1. Zn0.125Mg0.875S/GaAs0.6875P0.3125 on a (001) GaAs substrate: ML-HSE06 + spin-orbit coupling (remark: this method failed a lab check) valence-band edge of Zn0.125Mg0.875S above that of GaAs0.6875P0.3125 -2.23 eV
2. Al0.5Ga0.5Sb/AlAs0.375Sb0.625 on In0.625Al0.375As(001): ML-HSE06 + spin-orbit coupling (remark: this method failed a lab check) valence-band edge of Al0.5Ga0.5Sb above that of AlAs0.375Sb0.625 0.56 eV
3. Ge0.96875Sn0.03125/Si0.59375Ge0.40625 on a (001) Si0.4375Ge0.5625 substrate: ML-HSE06 + spin-orbit coupling (remark: this method failed a lab check) valence-band edge of Ge0.96875Sn0.03125 above that of Si0.59375Ge0.40625 0.63 eV
4. In0.125Al0.8125Ga0.0625As0.0625P0.9375/GaAs0.25P0.75 on GaAs0.5P0.5(001): ML-HSE06 + spin-orbit coupling (remark: this method failed a lab check) valence-band edge of In0.125Al0.8125Ga0.0625As0.0625P0.9375 above that of GaAs0.25P0.75 -0.60 eV
5. Al0.375Ga0.625Sb/InAs0.625P0.375 on a (110) In0.75Ga0.25As substrate: ML-HSE06 + spin-orbit coupling (remark: this method failed a lab check) valence-band edge of Al0.375Ga0.625Sb above that of InAs0.625P0.375 0.74 eV
6. Al0.0625Ga0.9375As0.125Sb0.875/InAs on a (001) InP substrate: ML-HSE06 + spin-orbit coupling (remark: this method failed a lab check) valence-band edge of Al0.0625Ga0.9375As0.125Sb0.875 above that of InAs 0.58 eV
7. In0.5625Al0.4375As0.125P0.875/GaAs0.0625Sb0.9375 on GaAs0.5P0.5(110): ML-HSE06 + spin-orbit coupling (remark: this method failed a lab check) valence-band edge of In0.5625Al0.4375As0.125P0.875 above that of GaAs0.0625Sb0.9375 -1.66 eV
8. ZnO/In0.125Al0.875N on a (0001) ZnO substrate: ML-HSE06 + spin-orbit coupling (remark: this method failed a lab check) valence-band edge of ZnO above that of In0.125Al0.875N 0.44 eV
9. Ge/Hg0.5Zn0.5Se0.6875Te0.3125 on a (001) Si substrate: ML-HSE06 + spin-orbit coupling (remark: this method failed a lab check) valence-band edge of Ge above that of Hg0.5Zn0.5Se0.6875Te0.3125 0.43 eV
10. In0.75Al0.25P/In0.5625Al0.4375As0.625P0.375 on a (110) InP substrate: ML-HSE06 + spin-orbit coupling (remark: this method failed a lab check) valence-band edge of In0.75Al0.25P above that of In0.5625Al0.4375As0.625P0.375 -0.17 eV
11. Al0.3125Ga0.6875N/In0.1875Al0.8125N on Al0.75Ga0.25N(10−10): ML-HSE06 + spin-orbit coupling (remark: this method failed a lab check) valence-band edge of Al0.3125Ga0.6875N above that of In0.1875Al0.8125N 0.06 eV
12. AlSb/In0.125Ga0.875As on a (001) CdTe substrate: ML-HSE06 + spin-orbit coupling (remark: this method failed a lab check) valence-band edge of AlSb above that of In0.125Ga0.875As -0.29 eV